Estimates from a network trained on simulations for known or invented materials (not calculations).

Pm-3m ScAl3(111) on P6/mmm ZrB2(10-11); ML-r²SCAN+rVV10 (remark: this method failed a lab check); W_sep 2.95 J m⁻²
MgAl2C2(10-11) [P-3m1]/SiO2(100) [P41212] stack; ML-r²SCAN+rVV10 (remark: this method failed a lab check); W_sep 2.48 J m⁻²
Ti9Se2(010) [Pbam]/Al2O3(0001) [R-3c] stack, coincidence cell 2; ML-r²SCAN+rVV10 (remark: this method failed a lab check); W_sep 1.52 J m⁻²
Sr2Nb5O9(001) [P4/mmm]/Cu3TaSe4(110) [P-43m] stack; ML-r²SCAN+rVV10 (remark: this method failed a lab check); W_sep 0.99 J m⁻²
Na(110) [Im-3m]/V2MoO8(010) [Cmm2] stack; ML-r²SCAN+rVV10 (remark: this method failed a lab check); W_sep 2.43 J m⁻²
AlN(10-10) [P63mc]/TiSi(210) [Pnma] stack; ML-r²SCAN+rVV10 (remark: this method failed a lab check); W_sep 2.03 J m⁻²
MgTe(10-10) [P63mc]/C(111) [Fd-3m] stack, coincidence cell 2; ML-r²SCAN+rVV10 (remark: this method failed a lab check); W_sep 2.01 J m⁻²
TmNiSb(100) [F-43m]/AlGaN2(010) [Pmc21] [wurtzite (10-10)] stack, coincidence cell 2; ML-r²SCAN+rVV10 (remark: this method failed a lab check); W_sep 1.94 J m⁻²
Ni2Si(100) [Pnma]/Ir(100) [Fm-3m] stack; ML-r²SCAN+rVV10 (remark: this method failed a lab check); W_sep 4.86 J m⁻²
Pnma NiGe(101) on R-3m Bi2Te3(0001); ML-r²SCAN+rVV10 (remark: this method failed a lab check); W_sep 0.96 J m⁻²
PrOBr(001) [P4/nmm]/SrMg(110) [Pm-3m] stack; ML-r²SCAN+rVV10 (remark: this method failed a lab check); W_sep 0.37 J m⁻²
P-4m2 Si3Ge(112) [diamond structure (110)] on P63/mmc Ti2AlC(0001); ML-r²SCAN+rVV10 (remark: this method failed a lab check); W_sep 4.01 J m⁻²